Answer: the room-temperature ML-estimated elastic constant C11 of the barium silver oxide BaAg2O2 is 90 GPa. Figure 3. Structure of the vanadium molybdenum silicide V2.68Mo0.32Si (Pm-3n, no. 223), whose ML-estimated second-order elastic constant C11 is 315 GPa. A: Si3BiPO10 has an ML-estimated elastic stiffness c_11 of 199 GPa.